Surrogate-model predictions

Formula, Theory, Remark, Work of separation [J/m^2]
YRh2(100) (Fd-3m)/NdRhO3(100) (Pnma) stack, estimated r2SCAN+rVV10, this method failed a lab check: work of separation, 3.63
Pm-3m LaZn(110) on P4/nmm TaMoN(001), estimated r2SCAN+rVV10, -, 1.86
Fm-3m Pd(111) on Pnma SrIn2O4(001), estimated r2SCAN+rVV10, this method failed a lab check: work of separation, 1.63
Nb4N5(001) (I4/m)/BaZrN2(001) (P4/nmm) stack, estimated r2SCAN+rVV10, this method failed a lab check: work of separation, 1.34
ZrSi(010) (Cmcm)/HfW2(111) (Fd-3m) stack, estimated r2SCAN+rVV10, -, 4.73
Fd-3m LaNi2(110) on Pbcn W2C(010), estimated r2SCAN+rVV10, -, 3.94
LaSb(100) (Fm-3m)/SrO(100) (Fm-3m) stack, estimated r2SCAN+rVV10, this method failed a lab check: work of separation, 0.58
Fm-3m ThO2(110) on I4/mmm La2O2Te(101), estimated r2SCAN+rVV10, -, 1.23
P63/mmc Tc(0001) on Pnma LaBO3(100), estimated r2SCAN+rVV10, this method failed a lab check: work of separation, 1.45
Mg(10-11) (P63/mmc)/Ca4P2O(110) (I4/mmm) stack, estimated r2SCAN+rVV10, this method failed a lab check: work of separation, 0.7
Mg2Sn(111) (Fm-3m)/Tm2O2S(0001) (P-3m1) stack, estimated r2SCAN+rVV10, -, 1.02
Nb5Se4(100) (I4/m)/MgB2(10-11) (P6/mmm) stack, estimated r2SCAN+rVV10, -, 0.68
B13C2(0001) (R-3m)/BaTiO3(100) (Amm2) stack, estimated r2SCAN+rVV10, this method failed a lab check: work of separation, 2.59
TiSe(10-10) (P63/mmc)/TiAl3(112) (I4/mmm) stack, estimated r2SCAN+rVV10, -, 1.51
CuZn(110)–YTaO4(−111) interface, estimated r2SCAN+rVV10, this method failed a lab check: a work of adhesion's change between two substrates, 0.68
HfO2(110) (Fm-3m)/ZrO2(110) (Pca21) stack, estimated r2SCAN+rVV10, -, 3.77
TiSi2(010) (Cmcm)/TaRu(101) (P4/mmm) stack, estimated r2SCAN+rVV10, -, 4.16
Fm-3m Pt(111) on Pm-3m Ti3InN(111), estimated r2SCAN+rVV10, -, 5.47
TaAs2(20-1) (C2/m)/Ga2O3(100) (C2/m) stack, estimated r2SCAN+rVV10, this method failed a lab check: work of separation, 0.38
BaZrO3(100) (Pm-3m)/LuNiSb(100) (F-43m) stack, estimated r2SCAN+rVV10, -, 1.93
PdHg(110) (P4/mmm)/ZnCN2(100) (I-42d) stack, estimated r2SCAN+rVV10, this method failed a lab check: work of separation, 0.49
Ni3P(110) (I-4)/KTbS2(10-14) (R-3m) stack, estimated r2SCAN+rVV10, this method failed a lab check: work of separation, 1.09
ThIr5(10-10) (P6/mmm)/MgMoN2(10-10) (P63/mmc) stack, estimated r2SCAN+rVV10, this method failed a lab check: work of separation, 2.59
MoSi2(101) (I4/mmm)/ScNi2(111) (Fd-3m) stack, estimated r2SCAN+rVV10, -, 4.3